Estimates for ideal, clean interfaces

1. P213 ZrOS(110) on Pnma SrZrO3(001): estimated r2SCAN+rVV10 interfacial work of separation 1.9 J/m²
2. TiGa3 (001)/TbNiSb (110) interface: estimated r2SCAN+rVV10 (remark: this method failed a lab check: work of separation) interfacial work of separation 2.3 J/m²
3. P-3m1 Ta2C(0001) on Cmcm ScSi(111): estimated r2SCAN+rVV10 interfacial work of separation 3.9 J/m²
4. TaIr3 (111)/TmMg (110) interface: estimated r2SCAN+rVV10 interfacial work of separation 4 J/m²